Estimated by a model fitted to DFT

compound & theory & remark & work of separation [J/m²] \\
\hline
hexagonal CdS (10$\bar{1}$0) grown on trigonal SrMg$_{2}$Sb$_{2}$ (0001) & ML-r2SCAN+rVV10 & - & 0.79 \\
cubic NdCd (100) grown on orthorhombic MgGeN$_{2}$ (010) & ML-r2SCAN+rVV10 & this method failed a lab check: work of separation & 2.95 \\
orthorhombic ScGe$_{2}$ (001) grown on cubic ScRh$_{3}$ (100) & ML-r2SCAN+rVV10 & - & 4.6 \\
Fm-3m ThN(100) on Pm-3m Sr3BiN(110) & ML-r2SCAN+rVV10 & this method failed a lab check: work of separation & 0.63 \\
Ca(001) on TaC(110) (rock salt structure) & ML-r2SCAN+rVV10 & this method has passed no lab check, and failed one on pairs that react & 3.08 \\
orthorhombic Cu$_{2}$GeTe$_{3}$ (010) grown on tetragonal CuInSe$_{2}$ (110) & ML-r2SCAN+rVV10 & this method failed a lab check: work of separation & 0.96 \\
hexagonal V$_{2}$AlC (0001) grown on rhombohedral RbTbSe$_{2}$ (0001) & ML-r2SCAN+rVV10 & this method failed a lab check: work of separation & 0.55 \\
I4/mcm W5Si3(110) on F-43m LiZnN(110) & ML-r2SCAN+rVV10 & this method failed a lab check: work of separation & 2.83 \\
hexagonal LiPd (0001) grown on orthorhombic MgNb$_{2}$O$_{6}$ (100) & ML-r2SCAN+rVV10 & this method failed a lab check: work of separation & 2.59 \\
I4/mcm V5Si3(100) on P63/mmc Ti2InN(10-10) & ML-r2SCAN+rVV10 & - & 2.44 \\
tetragonal YB$_{4}$ (001) grown on cubic Bi$_{2}$Ir$_{2}$O$_{7}$ (100) & ML-r2SCAN+rVV10 & - & 3.63 \\
tetragonal FeNi (101) grown on cubic ScPtSb (110) & ML-r2SCAN+rVV10 & this method failed a lab check: work of separation & 2.74 \\
rhombohedral RbTmS$_{2}$ (10$\bar{1}$4) grown on cubic K$_{2}$Te (110) & ML-r2SCAN+rVV10 & - & 0.37 \\
tetragonal SrS$_{2}$ (112) grown on cubic AlAs (100) & ML-r2SCAN+rVV10 & - & 1.1 \\
cubic FeCo (110) grown on hexagonal CdSe (10$\bar{1}$0) & ML-r2SCAN+rVV10 & this method failed a lab check: work of separation & 1.36 \\
tetragonal FePt (100) grown on hexagonal MoN (10$\bar{1}$1) & ML-r2SCAN+rVV10 & - & 3.43 \\